Crystal, Theory, Areal energy density of the interface [J/m^2]
Ni contact to CdSe (0001), ML-r²SCAN, 1.2
VNi2Ga on AlN(000-1), ML-r²SCAN, 2.2
Be2Fe contact to ZnTe (110), ML-r²SCAN, 2.1
Ca5Si3 contact to In2AsP (001), ML-r²SCAN, -1.0
Ti3Cu4 on N-terminated diamond(111), ML-r²SCAN, 3.5
PtGe contact to ZnO (0001), ML-r²SCAN, 1.2
HfNi2Si2 contact to GaP (001), ML-r²SCAN, 0.9
MgGa2 on CdSe(10-10), ML-r²SCAN, -0.2
Nb4N5 contact to O-terminated diamond (111), ML-r²SCAN, -4.6
Ta2C contact to BP (110), ML-r²SCAN, 1.7
MnSi contact to InGaAs2 (001), ML-r²SCAN, 2.1
Sr contact to diamond (111), ML-r²SCAN, 3.2
PtSi contact to 4H-SiC (0001), ML-r²SCAN, 1.3
"Pd3Pb contact to Si (111), with segregated Mg", ML-r²SCAN, -0.6
Lu3Si5 contact to diamond (001), ML-r²SCAN, 3.6
Nb2AlC contact to Si (001), ML-r²SCAN, 0.6